Machine-learning estimates, not calculations

TiB$_{2}$(10$\bar{1}$2)/AlB$_{2}$(10$\bar{1}$1) interface
functional: surrogate r²SCAN+rVV10
work of separation: 3.7 J/m²

Y$_{5}$Si$_{3}$(0001)/CuAu(001) interface
functional: surrogate r²SCAN+rVV10
work of separation: 3.4 J/m²

Ba$_{2}$CaWO$_{6}$(101)/Ba$_{2}$MgWO$_{6}$(111) interface
functional: surrogate r²SCAN+rVV10
work of separation: 2.9 J/m²

Ni$_{5}$Ge$_{3}$(110)/Pd(100) interface
functional: surrogate r²SCAN+rVV10
work of separation: 3.8 J/m²